Surrogate-model predictions for real and hypothetical materials.

Crystal, Space group, System, Theory, Remark, Result
B4C, R-3m, interstitial Li, ML-HSE, further charges may be stable, (0/+) thermodynamic transition level above the valence band edge 2.40 eV
non-crystalline Se0.48S0.34Ge0.13As0.05, -, -, an ML model of a learned potential, -, dens. 3.33 g/cc
InGa2As3, Cc, Mg_In, ML-HSE, further charges may be stable, (−/0) thermodynamic transition level above the valence band edge 0.01 eV
Zn7CdSi4Ge4As16, P-31m, (0001) surface plane, an ML model of the study of adsorption in HSE06+D4 (starting from r2SCAN's structures), -, E_ads of CO (HSE06+D4) -0.46 eV
AlBN2, P2_1, (001) surface plane, ML-r²SCAN, -, E_vac − E_VBM 5.81 eV
Al2Pd3Sn5, Cmc2_1, -, ML-r²SCAN, -, predicted band gap 0.00 eV
RaAg2F8, C2, -, ML-r²SCAN, -, high-frequency dielectric constant ε_∞ 2.86
GaP/Al0.1875Ga0.8125As0.875P0.125 on Al0.6875Ga0.3125As(001), -, -, ML-HSE06 + SOC, this method failed a lab check, electron barrier from GaP into Al0.1875Ga0.8125As0.875P0.125 0.18 eV